Machine-learning estimates for materials that may not exist (not simulated directly).

Q: What does an ML model of a dielectric-dependent hybrid with spin–orbit coupling give for the β-Ga2O3–β-Al1.5In0.5O3 heterointerface (substrate: β-Y2O3(001)) (remark: this method failed a lab check)?
A: The conduction band discontinuity ΔEc (positive if higher in the second layer) is 0.93 eV.

Task: estimate the ML-r2SCAN result for Mg3Cd on amorphous hafnium oxide (remark: a learned potential made the glass).
Answer: unrelaxed W_sep 1.87 J m⁻²

Task: estimate the ML-r²SCAN with HSE06 band edges result for an Al self-interstitial (Al_i) in LaSmGaAlO6 (space group Pc) (in the growth that favours it most) (remark: further charges may be stable).
Answer: defect formation energy E^f for a mid-gap Fermi level 4.86 eV

Q: What does ML-r2SCAN give for non-crystalline Fe68Si14B18 (remark: a learned potential made the glass)?
A: The E_form is -0.05 eV per atom.

Q: What does ML-HSE06 with spin–orbit coupling give for the indium arsenide–Hg0.375Zn0.625S heterointerface (substrate: In0.5625Al0.4375P(001)) (remark: this method failed a lab check)?
A: The conduction band discontinuity ΔEc (positive if higher in the second layer) is 0.19 eV.

Q: What does ML-r2SCAN give for RbAlO2 (space group Ia-3d)?
A: The low-frequency dielectric constant is 8.5.

Q: What does ML-PBEsol give for a TaAu2Zn(103) slab (space group P4/mmm)?
A: The E_surf is 1.63 J m⁻².

Q: What does ML-HSE06 with spin–orbit coupling give for the Hg0.625Cd0.375Te–magnesium telluride heterointerface (substrate: CdTe(001)) (remark: this method failed a lab check)?
A: The conduction band discontinuity ΔEc (positive if higher in the second layer) is 1.72 eV.

Q: What does ML-r²SCAN+U give for ZrThO4 (space group P2/c)?
A: The bulk modulus B0 is 181 GPa.

Task: estimate the ML-r²SCAN and r²SCAN+rVV10 result for Li2Pb2US6 (space group C2/m).
Answer: low-frequency dielectric constant 28.9

Task: estimate the ML-r2SCAN result for the (010) surface of Sr6Al8Ge2Pt2O17 (space group P-1).
Answer: E_surf 1.17 J m⁻²

Task: estimate the ML-r²SCAN+rVV10 result for amorphous Si48Al30B22 oxide (remark: a learned potential made the glass).
Answer: dens. 2.29 g/cm3

Task: estimate the ML-r2SCAN result for largely disordered PtZr on amorphous HfO2 (remark: a learned potential made the glass).
Answer: unrelaxed W_sep 3.83 J m⁻²

Task: estimate the ML-r²SCAN+rVV10 result for amorphous Si82Cr7La6Zr5 oxide (remark: a learned potential made the glass).
Answer: Young's modulus E 65 GPa

Task: estimate the ML-r²SCAN+rVV10 result for a Sr5Pt3O(110) slab (space group P4/mmm).
Answer: WF 2.60 eV

Q: What does ML-r²SCAN+rVV10 with HSE06 band edges give for P21/m TaS3(10-2) on Pnma SrSnO3(001) (remark: this method failed a lab check)?
A: The n-type Schottky barrier is 0.54 eV.